Estimated by a model fitted to DFT

With ML-predicted HSE06, we obtain for the (Liᵢ + As_{O}) complex in m-hafnium(IV) oxide (remark: shallow levels aren't counted) a (8+/6+) charge transition level above the VBM of 0.77 eV.

Calculations on interstitial Fe diffusion in carborundum (SiC) (P6₃mc, hexagonal) (4H, singly positive) with estimated HSE06 yield a migration barrier of 2.39 eV.

With ML-HSE06, we obtain for the (Cᵢ + Zn_{Al}) complex in corundum (aluminum(III) oxide) (remark: shallow levels aren't counted) a (3+/+) charge transition level above the VBM of 2.69 eV.

With surrogate HSE06, we obtain for the (In_{Zr} + Hf_{Zr}) complex in monoclinic zirconium(IV) oxide (P2₁/c, monoclinic) an E_bind (Fermi level at the conduction band minimum, positive means attraction) of 0.01 eV.

Calculations on the (Cl_{O} + C_{Mg}) complex in magnesium monoxide (MgO) with ML-predicted HSE06 yield an E_bind (neutral defects, positive means attraction) of 2.86 eV.

Calculations on the (P_{Si} + Cd_{Si}) complex in quartz (silicon(IV) oxide) (P3₂21, trigonal) with estimated HSE06 (remark: shallow levels aren't counted) yield a (0/−) charge transition level above the VBM of 2.04 eV.

With ML-HSE06, we obtain for the (Fᵢ + K_{Ga}) complex in gallium mononitride (GaN) an E_bind (K_{Ga} (q = 0) + Fᵢ (q = +1) ⇌ (K_{Ga}–Fᵢ) (q = +1), positive means attraction) of 1.61 eV.

With ML-HSE06, we obtain for the (V_{Ga} + Re_{Ga}) complex in β-gallium sesquioxide (remark: shallow levels aren't counted) a (+/0) charge transition level above the VBM of 1.7 eV.